Formula, Symmetry, System, Method, Remark, Result
Ce4Si2O7S3, "I41/amd, #141", -, ML-r2SCAN, -, estimated bandgap 0.79 eV
Mg2Pd3Sn2, R3m, -, ML-r2SCAN, -, estimated bandgap 0.00 eV
amorphous In-Si-Sn-O (cation ratio In:Si:Sn = 47:38:15), -, -, ML-r2SCAN, a learned potential made the glass, static dielectric constant ε0 10.6
amorphous Ca-Si-O (cation ratio Ca:Si = 51:49), -, -, ML-r2SCAN with HSE06's shift, a learned potential made the glass; this method failed a lab check, estimated Tauc optical gap 6.20 eV
amorphous Si72B12S9La7 oxide, -, -, ML-r2SCAN+rVV10, a learned potential made the glass, mass density (ρ) 2.55 g/cm^3
LaScO2(O2), "Cm, #8", -, ML-r2SCAN, -, ε(0) 16.9
amorphous B54Si26K20 oxide, -, -, ML-r2SCAN+rVV10, a learned potential made the glass, Young's modulus 30.3 GPa
ordered Al0.25Ga0.75N, "P-43m, #215", temperature: 300, ML-r2SCAN, -, "lattice contribution to the thermal conductivity at 300 K (directional average, single isotope per element, r2SCAN + BTE) 158 W/(m·K)"
amorphous Sr-Ti-O (cation ratio Sr:Ti = 75:25), -, -, ML-r2SCAN with HSE06's shift, a learned potential made the glass; this method failed a lab check, estimated Tauc optical gap 4.50 eV
SrBe3(ZrO3)4, "I-4, #82", at 300 K, ML-r2SCAN+U, -, isotopically pure lattice thermal conductivity 4.3 W/(m·K)
Pd6AuAl2, "R-3m, #166", -, ML-r2SCAN, -, formation energy per atom -0.58 eV atom⁻¹
HfMg4Al4Au5, "I4mm, #107", -, ML-r2SCAN, -, formation energy per atom -0.50 eV atom⁻¹
calcium chloride (CaCl2), "Fm-3m, #225", "Cl_i migration, ion charge: -1, path: the easiest", ML-r2SCAN on a learned potential's paths, -, migration barrier Em 0.23 eV
GaP0.3125Sb0.6875/Zn0.8125Cd0.1875S0.4375Te0.5625 on InP(001), -, -, ML-HSE06 + SOC, this method failed a lab check, electron barrier from the first layer into the second layer 0.06 eV
Y2Zn5Ge, Cmcm, -, ML-r2SCAN, -, formation energy per atom -0.52 eV atom⁻¹
P63/mcm Ta5N6(0001)/P21/c La2SiO5(100) stack, -, -, ML-r2SCAN+rVV10, this method failed a lab check, separation work 1.80 J/m²